{"formula": "monoclinic GeAsSe", "sg": "C2/m", "case": "Cl replacing Se (Cl_Se)", "xc": "ML-DD-RSH-CAM", "remark": "further charges may be stable", "acceptor ionization energy (0/−1) [eV]": 0.86}
{"formula": "MgZnTe2", "sg": "P-4m2", "case": "Sb on Te's site, in the growth that favours it most", "xc": "ML-r²SCAN+rVV10 with HSE06 band edges", "remark": "further charges may be stable", "formation energy (EF = Eg/2) [eV]": 0.74}
{"formula": "Hg0.0625Zn0.6875Cd0.25Se/InxAl1−xP (x = 0.25) (substrate: Hg0.4375Cd0.5625S(001))", "xc": "ML-HSE06 + spin-orbit coupling", "remark": "this method failed a lab check", "valence band offset (Hg0.0625Zn0.6875Cd0.25Se relative to In0.25Al0.75P) [eV]": -0.18}
{"formula": "glassy Hf0.88Sc0.12O1.94", "xc": "ML-r²SCAN with HSE06's shift", "remark": "a learned potential made the glass; this method failed a lab check", "predicted optical band gap (Tauc) [eV]": 5.46}
{"formula": "orthorhombic intermetallic Ag24CdSn7", "sg": "Imm2", "xc": "ML-DFT (r2SCAN)", "Drude plasma frequency [eV]": 5.48}
{"formula": "trigonal Lu3Ga5TiO14 (lutetium gallium titanium oxide)", "sg": "P321", "xc": "ML-DFT (r2SCAN)", "E_form [eV atom⁻¹]": -2.84}
{"formula": "Mg2Te3", "sg": "R-3m", "case": "(0001) surface", "xc": "ML-DFT (r2SCAN)", "r²SCAN adsorption energy of O [eV]": 1.76}
{"formula": "HfMg4ZnSnN6", "sg": "C2/m", "case": "Zn on Sn's site", "xc": "ML-DD-RSH-CAM", "remark": "further charges may be stable", "acceptor ionization energy (0/−1) [eV]": 0.38}
{"formula": "tetragonal MgPdC4N4", "sg": "P42/mcm", "xc": "ML-hybrid DFT (HSE06)", "high-frequency relative permittivity": 2.47}
{"formula": "VHfPt2Sb2", "sg": "Pmn21", "xc": "ML-r²SCAN+rVV10", "predicted E_gap [eV]": 0.00}
{"formula": "cubic intermetallic MnCoPdGa", "sg": "F-43m", "case": "(311) face", "xc": "ML-DFT (r2SCAN)", "E_vac − EF [eV]": 4.19}
{"formula": "K2BaNpF8", "sg": "I-4m2", "xc": "ML-DFT (r2SCAN)", "E_form [eV atom⁻¹]": -3.78}
{"formula": "glassy Si0.62Zr0.38O2", "xc": "ML-r²SCAN+rVV10", "remark": "a learned potential made the glass", "mass density [g cm⁻³]": 3.32}
{"formula": "AuV4S8", "sg": "F-43m", "xc": "ML-DFT (r2SCAN)", "Drude plasma frequency [eV]": 1.41}
{"formula": "orthorhombic intermetallic LaNiAl2", "sg": "Cmcm", "xc": "ML-r²SCAN, quasi-harmonic to first order", "αV/3 at 300 K (r2SCAN) [ppm/°C]": 10.5}
{"formula": "triclinic CdCu2GeTe3S", "sg": "P1", "case": "(011) face", "xc": "ML-DFT (r2SCAN)", "surface formation energy [J/m²]": 0.36}
{"formula": "ScIn3/Si (110) Schottky contact", "xc": "ML-r²SCAN with HSE06 band edges", "remark": "this method failed a lab check", "barrier height ΦBn [eV]": 0.41}
{"formula": "monoclinic Mn2CrSe6 (manganese chromium selenide)", "sg": "C2/m", "xc": "ML-r²SCAN+rVV10", "shear modulus [GPa]": 17.0}
{"formula": "K3CeY2Se6", "sg": "C2/m", "xc": "ML-r²SCAN+rVV10", "predicted E_gap [eV]": 0.93}
{"formula": "monoclinic Pb2Ti4YC2O3", "sg": "C2/m", "xc": "ML-DFT (r2SCAN)", "average linear thermal expansion coefficient at 300 K [ppm/°C]": 9.6}
{"formula": "orthorhombic intermetallic SrAu2Al4", "sg": "Pnma", "case": "(110) face", "xc": "ML-DFT (r2SCAN)", "E_vac − EF [eV]": 3.69}
{"formula": "In0.1875Ga0.8125As0.25P0.75/MgS1−xSex (x = 0.3125) (substrate: Al0.375Ga0.625P(001))", "xc": "ML-HSE06 + spin-orbit coupling", "remark": "this method failed a lab check", "conduction band offset (MgS0.6875Se0.3125 relative to In0.1875Ga0.8125As0.25P0.75) [eV]": 0.00}
{"formula": "hexagonal CsNaTe2 (cesium sodium telluride)", "sg": "P-62m", "xc": "ML-hybrid DFT (HSE06)", "predicted E_gap [eV]": 1.10}
{"formula": "Zn/H-terminated diamond (001) Schottky contact", "xc": "ML-DFT (r2SCAN)", "interfacial energy σ [J/m²]": 0.73}
{"formula": "orthorhombic PbAg2GeS4", "sg": "Ama2", "case": "at 300 K", "xc": "ML-r²SCAN+rVV10", "lattice thermal conductivity without isotope scattering [W m⁻¹ K⁻¹]": 0.41}
{"formula": "orthorhombic intermetallic Ba3Ca4Au4", "sg": "Immm", "xc": "ML-r²SCAN+rVV10", "Drude plasma frequency [eV]": 2.51}
{"formula": "glassy Si0.56Ti0.3Al0.09Ta0.05O1.98", "xc": "ML-hybrid DFT (HSE06)", "remark": "a learned potential made the glass", "predicted band gap including tail states [eV]": 4.56}
{"formula": "Ni (111)–Sr-terminated SrMoO3 (001) (cubic perovskite structure) interface", "xc": "ML-r²SCAN+rVV10", "remark": "this method failed a lab check", "ideal work of separation (W_sep) [J/m²]": 1.52}
{"formula": "orthorhombic intermetallic TiPd5Cu2", "sg": "Immm", "xc": "ML-DFT (r2SCAN)", "E_form [eV atom⁻¹]": -0.33}
{"formula": "P212121 Rb2S5(001) on F-43m GaN(100)", "xc": "ML-r²SCAN+rVV10 with HSE06 band edges", "valence band offset (Rb2S5 relative to GaN) [eV]": 0.63}
{"formula": "Cs8Sr2Be6Te3Se9", "sg": "P-1", "xc": "ML-DFT (r2SCAN)", "isotropic average of the lattice thermal conductivity tensor at 300 K without isotopic disorder (phonon Boltzmann equation, r2SCAN meta-GGA) [W m⁻¹ K⁻¹]": 0.42}
{"formula": "orthorhombic ScY3Ge2C", "sg": "Immm", "xc": "ML-DFT (PBEsol)", "intrinsic resistivity at 300 K [μΩ-cm]": 82}